Estimates, from a fitted model

Columns: ML-estimated elastic modulus [GPa]; ML-estimated formation enthalpy [eV/atom]
Hf7Pd6 | 118 -0.70
Pt2C3 | 187 0.31
MgHfS3 | 95 -1.76
Yb2GaGe2 | 88 -0.72
Ti0.6V0.4C | 475 -0.81
Ti2V3NO4 | 264 -2.32
Ti0.12V0.88C | 466 -0.57
CoGe3 | 163 -0.11
Hf6Fe7 | 191 -0.27
Ni0.93Cu0.07 | 215 -0.02
NaAl0.98Ga0.02Ge | 52 -0.28
Gd3VO7 | 166 -3.46
Zr2HAs2O3 | 105 -2.11
CoO4 (space group P21/c) | 34.2 -0.49
Lu2Si (space group No. 162) | 124 -0.73
Ta4NbC3 (space group No. 194) | 381 -0.71
MgTi(NiGa)2 | 161 -0.46
Sb0.98As0.02 | 59 -0.04
Li0.9Na0.1NO3 | 46.4 -1.01
TiAl8SiC6 | 254 -0.37
Sm2SbO | 93 -2.28
K9Sm2Mg3P7 | 36.5 -0.82
CrBr0.0291N0.9409 | 399 -0.71
Mn2TaTe2 | 55 -0.35
Al0.73Mn0.8593Ni0.0747Si0.336 | 211 -0.34
CdNd2Ge2 | 114 -0.79
Nb0.981Ni0.4B1.6 | 463 -0.76
YFe4Te12 | 86 -0.34
CrCoCu | 208 0.09
V0.2Cr0.8N0.97 | 435 -0.81
Ti2Zr3C2P3 | 281 -1.30
FeSiPt2 | 174 -0.51